Surrogate-model predictions

antiferrodistortive SrTiO3, Li interstitial beside Al on the Ti site by ML-predicted HSE06 => binding energy for Al_Ti(-1) + Li_i(+1) → Al_Ti–Li_i(0) 0.1 eV